Estimates, from a fitted model

# ML-estimated bulk modulus [GPa]; ML-estimated melting point [K]; ML-estimated volume per atom [Å³]; ML-estimated energy of formation [eV per atom]; ML-estimated thermal conductivity [W/(m K)]
K3CaCl | 8.7 656 49.6 -0.89 23
Tl2Mo15Se19 | 43.7 1279 21.6 -0.56 1.4
Cu2H6Zn5CS3O21 | 60 893 10.21 -1.47 2.0
BiAlO4 | 198 1499 10.97 -1.94 14
Ti4Fe4Si7 | 172 1784 12.96 -0.63 5.1
Al6As | 75 908 18.42 -0.10 32
trigonal Co0.225Mn0.025FeSe2 [P-3m1] | 47.2 1136 18.78 -0.38 2.2
Mg2Nb | 77 1320 20.0 0.02 18
LaBi2O2F5 | 74 1192 14.92 -2.83 0.9
Be3O2 | 169 1931 7.62 -2.22 32
La2Ir2O7 | 179 1832 12.71 -2.30 3.2
CaOs2As9 | 110 1427 19.17 -0.37 3.1
YHo3O6 | 149 2626 14.81 -3.93 6.6
Si3Sb4 | 41.5 816 27.7 0.06 5.9
Pb6Rh5O15 | 123 1304 13.25 -1.06 2.6
SmTiSb | 75 1982 24.0 -0.87 5.7
hexagonal KCo6P4 [P-6m2] | 152 1554 12.69 -0.56 9
Ca5Sc2F16 | 79 1342 12.68 -4.23 3.0
Li8CeFe3Cl3O9 | 62 1234 13.00 -2.23 4.0
tetragonal RbMnSe2 [I-4m2] | 26.5 1094 28.7 -0.95 1.3
As0.9958Te0.0042 | 39.9 863 22.0 0.00 18
Re5Sb4 | 145 1779 18.86 0.07 7.1
Cs2ScSeCl9 | 11.3 672 30.9 -1.68 0.51
InO | 93 1596 17.51 -1.59 21